Surrogate-model predictions

zircon-type HfSiO4, La on Si's site next to P on Hf's site by ML-predicted HSE06 (remark: shallow levels aren't counted) => transition level above valence band (0/-2) 4.92 eV
rhombohedral LaAlO3, P on Al's site next to Si on Al's site by ML-estimated HSE06 (remark: shallow levels aren't counted) => +1/0 thermodynamic level (from VBM) 5.2 eV